| formula | symmetry | system | method | remark | result |
|---|---|---|---|---|---|
| LaScO3/K0.5Ag0.5NbO3 on KTaO3(001) | - | - | an ML model of a dielectric-dependent hybrid with spin–orbit coupling | this method failed a lab check | conduction band offset of K$_{0.5}$Ag$_{0.5}$NbO$_3$ with respect to LaScO$_3$ -3.17 eV |
| S2Te3 | P-3 | (0001) surface | ML-r2SCAN | - | E$_{vac}$ − E$_{VBM}$ 5.21 eV |
| Ag1 O12 Pu4 | C2/m | - | ML-r2SCAN | - | G-modulus 35.4 GPa |
| H7 O5 P1 Ta2 V1 | P2$_1$ | - | ML-HSE06 | - | electronic dielectric constant 4.13 |
| InAsSb (Sb fraction 0.0625)/In$_{0.0625}$Al$_{0.9375}$As$_{0.125}$Sb$_{0.875}$ heterojunction, strained to In$_{0.7}$Al$_{0.3}$As (001) | - | - | ML-HSE06 with spin–orbit coupling | this method failed a lab check | conduction band offset of In$_{0.0625}$Al$_{0.9375}$As$_{0.125}$Sb$_{0.875}$ with respect to InAs$_{0.9375}$Sb$_{0.0625}$ 1.20 eV |
| Co3 Ir14 Ni2 W2(0001) surface | P$\bar{6}$m2 | - | ML-BEEF-vdW, on RPBE's structures | - | ΔE$_{ads}$ of S* (DFT, BEEF-vdW) -1.94 eV |
| non-crystalline ZrO$_2$-TiO$_2$-Al$_2$O$_3$ (35.5 mol% TiO$_2$ and 7.5 mol% Al$_2$O$_3$, balance ZrO$_2$) | - | - | ML-r2SCAN+rVV10 | a learned potential made the glass | density 4.74 g/cm^3 |
| TiTaSi | I4/mmm | - | ML-r2SCAN | - | E$_f$ -0.65 eV atom⁻¹ |
| Be2 Cs1 F8 Sc1 | R$\bar{3}$ | - | ML-r2SCAN | - | effective mass (holes) 26.8 mₑ |
| Ga1 La3 O6 | C2/m | - | ML-r2SCAN | - | B$_0$ 128 GPa |
| La2 O5 Zn2 | R3m | La_Zn + Zn_La antisite pair, charge: 0 | ML-r2SCAN | - | close anti-site pair energy 1.41 eV |
| Cd1 P1 Sc1 | P2$_1$/m | - | ML-r2SCAN | - | unscreened plasma frequency 3.12 eV |
| Cs1 F6 Os1 Rb1 | P1 | - | ML-r2SCAN | - | effective mass (holes) 33 mₑ |
| In3 Ir1 La4 | P4/mmm | - | ML-r2SCAN | - | electrical resistivity at 300 K 66 μΩ cm |
| As13 Ga7 Mg3 Si5 | Pbcn | - | ML-r2SCAN+rVV10 | - | lattice contribution to the thermal conductivity at 300 K (directional average, single isotope per element, r2SCAN + BTE) 4.6 W/(m K) |
| Ba2 Pb1 S4(0 1 0) surface | Cmce | - | ML-r2SCAN | - | E$_{vac}$ − E$_{VBM}$ 4.83 eV |
| ML antimonene on a PdBi$_2$ electrode | - | - | ML-r2SCAN+rVV10 | - | unrelaxed separation energy per unit area 0.35 J/m^2 |
| Ba2 Ca1 O3(1 0 1) surface | Fddd | - | ML-r2SCAN+rVV10 | - | E$_{vac}$ − E$_{VBM}$ 3.26 eV |
| NbC in contact with CdSe (0001) | - | - | ML-r2SCAN | - | interface energy per unit area 0.36 J/m^2 |
| O2 Rb1 Sb1(0001) surface | P6$_3$/mmc | - | ML-r2SCAN | - | E$_{vac}$ − E$_{VBM}$ 3.38 eV |
| orthorhombic Sr$_3$P$_4$ (110)/tetragonal SrWO$_4$ (001) junction | - | - | ML-r2SCAN+rVV10 | this method failed a lab check | ideal work of separation (W$_{sep}$) 0.65 J/m^2 |
| Ir3 Si2 U1 | I422 | - | ML-r2SCAN | - | unscreened plasma frequency 1.88 eV |
| La2Ag6SbCF9 | I-4m2 | - | ML-r2SCAN | - | estimated energy band gap 0.00 eV |
| Si/a-SiO$_{1.71}$N$_{0.19}$ interface | - | - | ML-r2SCAN with hybrid band edges | a learned potential made the glass; this method failed a lab check | conduction-band offset ΔE$_c$ (Si$_1$O$_{1.71}$N$_{0.19}$ minus Si) 2.92 eV |
| Al4 Ca1 Cu2 La2 O12 | P$\bar{1}$ | - | ML-r2SCAN | - | effective mass (holes) 10.2 mₑ |
| Cs2 Mn1 Te3 | Cmcm | - | ML-HSE06 | - | estimated energy band gap 0.00 eV |
| Sc3Bi2Se | Cmcm | - | ML-r2SCAN+rVV10 | - | G-modulus 44.0 GPa |
| Br3 Gd1 Nd1 | I4/m | - | ML-r2SCAN | - | ε$_{elec}$ from r2SCAN 7.68 |
| Ba1 Ca1 S4 Sr2(1 1 0) surface | P2/m | - | ML-r2SCAN+rVV10 | - | E$_{vac}$ − E$_{VBM}$ 4.58 eV |
| La4SbP2S | P63 | - | ML-r2SCAN+rVV10 | - | estimated energy band gap 0.00 eV |
| β-(Al$_{0.625}$Ga$_{0.375}$)$_2$O$_3$/β-Ga$_2$O$_3$ heterojunction, strained to β-In$_{0.25}$Ga$_{1.75}$O$_3$ (001) | - | - | an ML model of a dielectric-dependent hybrid with spin–orbit coupling | this method failed a lab check | conduction band offset of β-Ga$_2$O$_3$ with respect to β-Al$_{1.25}$Ga$_{0.75}$O$_3$ -1.07 eV |
| Ga1 Ge1 Se1 | R$\bar{3}$m | - | ML-r2SCANh | - | estimated energy band gap 1.22 eV |